Neural-network predictions for possibly hypothetical materials (not simulated directly)

Q: What does ML-r2SCAN+SOC give for K3Na2Li4Bi3 (space group Pmmn)?
A: The conduction-band spin splitting is 0.0 meV.

Task: estimate the ML-r2SCAN+SOC result for FrIBr4 (space group C2/c, monoclinic).
Answer: conduction-band spin splitting 0.0 meV

Task: estimate the ML-r2SCAN+SOC result for C9H10Li2OSe (space group P21).
Answer: conduction-band spin splitting 0.0 meV

Q: What does ML-r2SCAN+SOC give for GeSSe (space group I2_12_12_1, orthorhombic)?
A: The conduction-band spin splitting is 0.3 meV.

Task: estimate the ML-r2SCAN+SOC result for K2BeCrSbS6 (space group P2/m, monoclinic).
Answer: conduction-band spin splitting 0.0 meV

Q: What does ML-r2SCAN+SOC give for HoGaBr6 (space group C2/c, monoclinic)?
A: The conduction-band spin splitting is 0.0 meV.

Task: estimate the ML-r2SCAN+SOC result for Sr3Ta4O12F2 (space group R-3m, rhombohedral).
Answer: conduction-band spin splitting 0.0 meV

Task: estimate the ML-r2SCAN+SOC result for La2ZnThO6 (space group R-3, rhombohedral).
Answer: conduction-band spin splitting 0.0 meV

Q: What does ML-r2SCAN+SOC give for BaSeF6 (space group P1, triclinic)?
A: The conduction-band spin splitting is 19.4 meV.

Task: estimate the ML-r2SCAN+SOC result for Rb2Nd3PuAg3Cl18 (space group Pban).
Answer: conduction-band spin splitting 0.0 meV

Q: What does ML-r2SCAN+SOC give for Sr3Be2Cd3O8 (space group C2/c, monoclinic)?
A: The conduction-band spin splitting is 0.0 meV.

Q: What does ML-r2SCAN+SOC give for Rb2SrI4 (space group C2/m, monoclinic)?
A: The conduction-band spin splitting is 0.0 meV.

Task: estimate the ML-r2SCAN+SOC result for Bi3Sb5O12 (space group P-62c, hexagonal).
Answer: conduction-band spin splitting 2.2 meV

Task: estimate the ML-r2SCAN+SOC result for AsSeO (space group C2/m, monoclinic).
Answer: conduction-band spin splitting 0.0 meV

Task: estimate the ML-r2SCAN+SOC result for K2Sr3Cl8 (space group C2/m, monoclinic).
Answer: conduction-band spin splitting 0.0 meV

Task: estimate the ML-r2SCAN+SOC result for Li3HPo (space group Pm-3m).
Answer: conduction-band spin splitting 0.0 meV

Q: What does ML-r2SCAN+SOC give for Na2HfI6 (space group P-31m, trigonal)?
A: The conduction-band spin splitting is 0.0 meV.

Q: What does ML-r2SCAN+SOC give for InI2Cl (space group P1, triclinic)?
A: The conduction-band spin splitting is 18.2 meV.

Task: estimate the ML-r2SCAN+SOC result for C6H6N6Se3 (space group P21/m).
Answer: conduction-band spin splitting 0.0 meV

Task: estimate the ML-r2SCAN+SOC result for Rb2HgH4 (space group Pnma, orthorhombic).
Answer: conduction-band spin splitting 0.0 meV

Q: What does ML-r2SCAN+SOC give for C13H32Br2Hg2S2 (space group P1, triclinic)?
A: The conduction-band spin splitting is 0.2 meV.

Q: What does ML-r2SCAN+SOC give for Ga2O2Se (space group Fddd, orthorhombic)?
A: The conduction-band spin splitting is 0.0 meV.

Task: estimate the ML-r2SCAN+SOC result for La4N2S3 (space group C2/m, monoclinic).
Answer: conduction-band spin splitting 0.0 meV

Task: estimate the ML-r2SCAN+SOC result for HCN (space group Pmmn).
Answer: conduction-band spin splitting 0.0 meV

Q: What does ML-r2SCAN+SOC give for S10H16Cl2As4 (space group Pnnm)?
A: The conduction-band spin splitting is 0.0 meV.

Task: estimate the ML-r2SCAN+SOC result for C16P18OsS2 (space group P-1, triclinic).
Answer: conduction-band spin splitting 0.0 meV

Q: What does ML-r2SCAN+SOC give for Ba2HgSe2 (space group Cmcm, orthorhombic)?
A: The conduction-band spin splitting is 0.0 meV.

Task: estimate the ML-r2SCAN+SOC result for C16H13N3O5 (space group P2_1, monoclinic).
Answer: conduction-band spin splitting 0.0 meV

Q: What does ML-r2SCAN+SOC give for Ca4ZnO5 (space group C2/m, monoclinic)?
A: The conduction-band spin splitting is 0.0 meV.

Task: estimate the ML-r2SCAN+SOC result for Li4Ag8Au3F21 (space group C2/m, monoclinic).
Answer: conduction-band spin splitting 0.0 meV

Task: estimate the ML-r2SCAN+SOC result for RbCdIrCl6 (space group P312, trigonal).
Answer: conduction-band spin splitting 23.3 meV

Q: What does ML-r2SCAN+SOC give for CsLiTiS3 (space group P-1)?
A: The conduction-band spin splitting is 0.0 meV.